Estimates for ideal, clean interfaces

Ru$_2$Si(010) [Pnma] covered by ZrGe$_2$(010) [Cmcm] by ML-predicted r2SCAN+rVV10 => work of separation 3.59 J/m²
CdTe(110) [F$\bar{4}$3m] covered by CoPt(001) [P4/mmm] by ML-predicted r2SCAN+rVV10 (remark: this method failed a lab check: work of separation) => work of separation 1.71 J/m²
BaI$_2$(100) [Pnma] covered by ZrSi$_2$(010) [Cmcm] by ML-predicted r2SCAN+rVV10 (remark: this method failed a lab check: work of separation) => work of separation 0.66 J/m²
Rb$_2$CaH$_4$(001) [I4/mmm] covered by CrO$_2$(100) [P4$_2$/mnm] by ML-predicted r2SCAN+rVV10 (remark: this method failed a lab check: work of separation) => work of separation 0.83 J/m²
CaAg(001) [Cmcm] covered by WSi$_2$(110) [I4/mmm] by ML-predicted r2SCAN+rVV10 => work of separation 2.15 J/m²
AuZn(110) [Pm$\bar{3}$m] covered by Sc$_3$InN(100) [Pm$\bar{3}$m] by ML-predicted r2SCAN+rVV10 => work of separation 2.9 J/m²
Ca(001) on RuB2(210) (ruthenium diboride structure) by ML-predicted r2SCAN+rVV10 (remark: this method has passed no lab check, and failed one on pairs that react) => work of separation 2.48 J/m²
ScRh$_3$(100) [Pm$\bar{3}$m] covered by NdCd(100) [Pm$\bar{3}$m] by ML-predicted r2SCAN+rVV10 => work of separation 4.64 J/m²